{"formula": "TiTaAlN", "sg": "P63mc", "xc": "ML-r2SCAN", "width of hyperbolic range [eV]": 0.000}
{"formula": "PdAgZn6", "sg": "P4/mmm", "xc": "ML-r2SCAN", "width of hyperbolic range [eV]": 0.000}
{"formula": "N1 Ni2 Ti1", "sg": "I4_122, tetragonal", "xc": "ML-r2SCAN", "width of hyperbolic range [eV]": 0.000}
{"formula": "Ge2 Mg6 S2 Sn1", "sg": "P-62m, hexagonal", "xc": "ML-r2SCAN", "width of hyperbolic range [eV]": 0.246}
{"formula": "Pt9 Sb2 Zr1", "sg": "P4/mmm, tetragonal", "xc": "ML-r2SCAN", "width of hyperbolic range [eV]": 0.000}
{"formula": "Al4 C6 Zr3", "sg": "R-3m, rhombohedral", "xc": "ML-r2SCAN", "width of hyperbolic range [eV]": 0.187}
{"formula": "Hg4 S1 Se3", "sg": "R3m, rhombohedral", "xc": "ML-r2SCAN", "width of hyperbolic range [eV]": 0.000}
{"formula": "Cu10 Ga7 Mg7 Sn4", "sg": "Cm, monoclinic", "xc": "ML-r2SCAN", "width of hyperbolic range [eV]": 0.000}
{"formula": "Ga3 Gd3 Si1", "sg": "C2/m, monoclinic", "xc": "ML-r2SCAN", "width of hyperbolic range [eV]": 0.000}
{"formula": "C1 Ge1 Sc2 Y1", "sg": "P4/mmm, tetragonal", "xc": "ML-r2SCAN", "width of hyperbolic range [eV]": 0.000}
{"formula": "BaVF", "sg": "P21/m", "xc": "ML-r2SCAN+rVV10", "width of hyperbolic range [eV]": 0.122}
{"formula": "Al3 Sc2 V1", "sg": "Pmmm, orthorhombic", "xc": "ML-r2SCAN", "width of hyperbolic range [eV]": 0.000}